Surrogate-model predictions

compound	method	remark	predicted optical band gap (Tauc) [eV]
melt-quenched amorphous Y2O3–P2O5 (68 mol% Y2O3, 32 mol% P2O5)	ML-r2SCAN with HSE06's shift	a learned potential made the glass; this method failed a lab check	6.12
amorphous Hf59P26B15 oxide	ML-r2SCAN with HSE06's shift	a learned potential made the glass; this method failed a lab check	5.95
melt-quenched amorphous TiO2–Al2O3–Ta2O5 (79.5 mol% TiO2, 14.5 mol% Al2O3, 6 mol% Ta2O5)	ML-r2SCAN with HSE06's shift	a learned potential made the glass; this method failed a lab check	4.12
amorphous Ti34Ni31Hf24Y11 oxide	ML-r2SCAN with HSE06's shift	a learned potential made the glass; this method failed a lab check	4.18
melt-quenched amorphous S36Ge29Se26P9	ML-r2SCAN with HSE06's shift	a learned potential made the glass; this method failed a lab check	1.78
amorphous Hf45La43Sr12 oxide	ML-r2SCAN with HSE06's shift	a learned potential made the glass; this method failed a lab check	5.36
amorphous Si92P4La4 oxide	ML-r2SCAN with HSE06's shift	a learned potential made the glass; this method failed a lab check	7.11
amorphous Zr49Si33Al18 oxynitride with 18% N	ML-r2SCAN with HSE06's shift	a learned potential made the glass; this method failed a lab check	4.18
amorphous Zn51W21Si21Ge7 oxide	ML-r2SCAN with HSE06's shift	a learned potential made the glass; this method failed a lab check	4.31
melt-quenched amorphous ZrO2–Ta2O5–Nb2O5 (67.5 mol% ZrO2, 19.9 mol% Ta2O5, 12.6 mol% Nb2O5)	ML-r2SCAN with HSE06's shift	a learned potential made the glass; this method failed a lab check	4.49
melt-quenched amorphous As59Sb32Zn9	ML-r2SCAN with HSE06's shift	a learned potential made the glass; this method failed a lab check	0.48
melt-quenched amorphous P2O5-SiO2 (molar ratio 92.3:7.7)	ML-r2SCAN with HSE06's shift	a learned potential made the glass; this method failed a lab check	7.20
melt-quenched amorphous Al0.57Zr0.28B0.15O1.47N0.11	ML-r2SCAN with HSE06's shift	a learned potential made the glass; this method failed a lab check	4.86
amorphous Al68Si27Ca5 oxide	ML-r2SCAN with HSE06's shift	a learned potential made the glass; this method failed a lab check	5.98
amorphous Zr88Al10Si2 oxide	ML-r2SCAN with HSE06's shift	a learned potential made the glass; this method failed a lab check	5.14
melt-quenched amorphous Se49Te38Ge13	ML-r2SCAN with HSE06's shift	a learned potential made the glass; this method failed a lab check	0.97
melt-quenched amorphous Y2O3–HfO2–ZrO2 (29.9 mol% Y2O3, 42.9 mol% HfO2, 27.3 mol% ZrO2)	ML-r2SCAN with HSE06's shift	a learned potential made the glass; this method failed a lab check	5.36
melt-quenched amorphous Al2O3-Y2O3-Ga2O3 (molar ratio 66:18:16)	ML-r2SCAN with HSE06's shift	a learned potential made the glass; this method failed a lab check	5.12
melt-quenched amorphous MgO–Bi2O3–La2O3 (71 mol% MgO, 21.3 mol% Bi2O3, 7.7 mol% La2O3)	ML-r2SCAN with HSE06's shift	a learned potential made the glass; this method failed a lab check	3.36
amorphous Si79B11Ca10 oxynitride with 30% N	ML-r2SCAN with HSE06's shift	a learned potential made the glass; this method failed a lab check	5.49
amorphous Si62Mg33B5 oxynitride with 23% N	ML-r2SCAN with HSE06's shift	a learned potential made the glass; this method failed a lab check	5.52
amorphous Ti77Bi23 oxide	ML-r2SCAN with HSE06's shift	a learned potential made the glass; this method failed a lab check	3.73
melt-quenched amorphous Te45Se34Ge21	ML-r2SCAN with HSE06's shift	a learned potential made the glass; this method failed a lab check	0.93
melt-quenched amorphous Se44As32In24	ML-r2SCAN with HSE06's shift	a learned potential made the glass; this method failed a lab check	1.13